Estimates for ideal, clean interfaces

| Compound | Theory | Remark | Work of interfacial separation [J/m²] |
|---|---|---|---|
| cubic HfMo2 (111)/cubic NdPt2 (111) | ML-estimated r2SCAN+rVV10 | - | 5.02 |
| Im-3m Mo(111) on Pm-3m FeNi3(111) | ML-estimated r2SCAN+rVV10 | - | 4.47 |
| hexagonal Ti (10-11)/cubic LuIr2 (110) | ML-estimated r2SCAN+rVV10 | - | 5.53 |
| cubic Pb (100)/cubic GaAs (100) | ML-estimated r2SCAN+rVV10 | this method failed a lab check: work of separation | 0.85 |
| cubic Pd (111)/orthorhombic Y4C5 (110) | ML-estimated r2SCAN+rVV10 | - | 3.32 |
| hexagonal Nb4AlC3 (0001)/cubic TaC (100) | ML-estimated r2SCAN+rVV10 | - | 3.58 |
| cubic LaS (100)/hexagonal CaIn2P2 (0001) | ML-estimated r2SCAN+rVV10 | this method failed a lab check: work of separation | 1.44 |
| tetragonal Mo2N (001)/cubic Cu15Si4 (100) | ML-estimated r2SCAN+rVV10 | - | 2.91 |